Rough figures, taken from calculations and perturbed at random.

The approximate r2SCAN migration barrier (within the (0 0 1) plane) for B_{i} migration in bulk 2H-MoS2 (P63/mmc, q=-1) is about 1.2 eV.
The approximate r2SCAN value of the upper bound on the migration barrier (in all three dimensions) for Ag_{i} migration in α-quartz SiO2 (P3221, q=+1) is 1.30 eV.
Approximate r2SCAN predicts the transition level above valence band (+2/+1) for a substitutional Ga impurity at the Hf site neighboring an O vacancy in Hf1 O4 Zr1 (Pc, modeled as an ordered alloy) to be -0.4 eV.
Approximate r2SCAN+rVV10 with HSE06 band edges | F-43m InP(100) on Ima2 Sr2In2O5(100) | conduction offset (film less substrate) | -1.1 eV
At the approximate r2SCAN (VASP, relaxed) level, the segregation energy from the bulk for Si0.5Ge0.5 contacted by amorphous Ti0.50(Si,Ge)0.50 (sample 6) with Sb in place of Ge at site 3 of plane 4 (neighboring atoms: 1 Ge, 3 Si) is about -0.74 eV.
For a system consisting of GaF3 (01-12)/K2Pt (111), the approximate r2SCAN+rVV10 with HSE06 band edges conduction offset (film less substrate) is about -1.19 eV.
